1. LiTiO(VO4) in Pnma, neutral O vacancy, O-rich: ML-r²SCAN defect formation energy 3.94 eV
2. amorphous S-P-Ca-As (16 at.% P, 14 at.% Ca and 5 at.% As, balance S): ML-r2SCAN+rVV10 (remark: a learned potential made the glass) formation energy -0.65 eV/atom
3. ErNiAl in P6̄2m: ML-r²SCAN (remark: 4f levels left out) estimated band gap 0.00 eV
4. Cs₃AgO in Pm3̄m, (100) surface plane: ML-r²SCAN adsorption energy of F by r2SCAN -1.87 eV
5. RbNb₂O₄ in Amm2, (011) surface plane: ML-r²SCAN surface energy 0.89 J/m²
6. ordered CdCu₂SnTe₀.₂₅Se₁.₇₅S₂ in P1, hydrogen interstitial: ML-HSE06 (remark: further charges may be stable) transition level above valence band (+1/0) 0.90 eV
7. amorphous ZrHfAlSiON (24.4 at.% Zr, 7.6 at.% Hf, 3.8 at.% Al, 2.3 at.% Si, 36.5 at.% O and 25.3 at.% N): ML-r2SCAN+rVV10 (remark: a learned potential made the glass) formation energy -2.74 eV/atom
8. MnCr(PO₄)₂ in P1, (110) surface plane: ML-r2SCAN+U surface energy 0.74 J/m²
9. HfFe₂Si₂ in I4/mmm, pair of Fe_Si and Si_Fe antisite defects, charge: 0: ML-r²SCAN energy to exchange two nearby atoms 2.43 eV
10. Sc₄Mn₁₅Al₆Ga₆Mo in C2: ML-PBEsol shear modulus 70 GPa
11. Co₂MnMoO₆ in Fm3̄m: ML-HSE06 electronic permittivity 5.92
12. Be₆AlSiRu₈ in P1: ML-r²SCAN plasma frequency 5.67 eV